| Compound | Theory | Remark | n-type barrier height [eV] |
|---|---|---|---|
| CdS(0001) covered by ScCu2Ga | ML-r2SCAN with HSE06 band edges | this method failed a lab check | -0.34 |
| AlGaN2(000-1) covered by Ti2AlC | ML-r2SCAN with HSE06 band edges | this method failed a lab check | 0.86 |
| 6H-SiC(000-1) covered by Os | ML-r2SCAN with HSE06 band edges | this method failed a lab check | 0.93 |
| InP(001) covered by Hf2Ga3 | ML-r2SCAN with HSE06 band edges | this method failed a lab check | 0.36 |
| N-terminated diamond(001) covered by YPt2 | ML-r2SCAN with HSE06 band edges | this method failed a lab check | 3.56 |
| ZnO(0001) covered by Mo2N | ML-r2SCAN with HSE06 band edges | this method failed a lab check | -0.24 |
| Ga2AsP(001) covered by Nb3Os | ML-r2SCAN with HSE06 band edges | this method failed a lab check | 0.94 |
| YSb on Si(001), with segregated O | ML-r2SCAN with HSE06 band edges | this method failed a lab check | 0.35 |
| GaN(0001) covered by TaPd3 | ML-r2SCAN with HSE06 band edges | this method failed a lab check | 0.94 |
| diamond(110) covered by ZrGe | ML-r2SCAN with HSE06 band edges | this method failed a lab check | 4.25 |
| ErAu2 on Si(111) | ML-r2SCAN with HSE06 band edges | this method failed a lab check; 4f levels left out | 0.40 |
| AlGaSb2(110) covered by YB2 | ML-r2SCAN with HSE06 band edges | this method failed a lab check | 0.44 |
| Nb3Sn on β-Ga2O3(100) | ML-r2SCAN with HSE06 band edges | this method failed a lab check | 0.41 |
| ZnS(001) covered by GdB6 | ML-r2SCAN with HSE06 band edges | this method failed a lab check; 4f levels left out | 0.82 |
| GaAs(001) covered by ZrGe2 | ML-r2SCAN with HSE06 band edges | this method failed a lab check | 0.61 |
| Mg2La on Ge(001) | ML-r2SCAN with HSE06 band edges | this method failed a lab check | 0.30 |
| In2AsP(110) covered by MgRh | ML-r2SCAN with HSE06 band edges | this method failed a lab check | -0.05 |
| TiNi2Ga on GaN(000-1) | ML-r2SCAN with HSE06 band edges | this method failed a lab check | 0.85 |
| Nb3Sn on GaAs(001) | ML-r2SCAN with HSE06 band edges | this method failed a lab check | 0.63 |
| AlN(000-1) covered by AuIn2 | ML-r2SCAN with HSE06 band edges | this method failed a lab check | 3.39 |
| O-terminated diamond(111) covered by V3Sn | ML-r2SCAN with HSE06 band edges | this method failed a lab check | 3.20 |
| Si(111) covered by IrSn2, with Se segregation | ML-r2SCAN with HSE06 band edges | this method failed a lab check | 0.51 |
| InAs(001) covered by TiRu | ML-r2SCAN with HSE06 band edges | this method failed a lab check | -0.41 |
| AlGaAs2(110) covered by TaNi2Ga | ML-r2SCAN with HSE06 band edges | this method failed a lab check | 0.82 |
| W on AlN(0001) | ML-r2SCAN with HSE06 band edges | this method failed a lab check | 2.81 |
| Si(110) covered by ErS | ML-r2SCAN with HSE06 band edges | this method failed a lab check; 4f levels left out | 0.74 |
| O-terminated diamond(001) covered by ZrIr2 | ML-r2SCAN with HSE06 band edges | this method failed a lab check | 3.64 |
| β-Ga2O3(010) covered by Au5Sn | ML-r2SCAN with HSE06 band edges | this method failed a lab check | 0.95 |
| IrGe on GaN(0001) | ML-r2SCAN with HSE06 band edges | this method failed a lab check | 1.27 |
| TaRu on BeTe(001) | ML-r2SCAN with HSE06 band edges | this method failed a lab check | 1.92 |
| InGaP2(001) covered by YC2 | ML-r2SCAN with HSE06 band edges | this method failed a lab check | 0.62 |
| InAlAs2(001) covered by TiCr2 | ML-r2SCAN with HSE06 band edges | this method failed a lab check | 0.56 |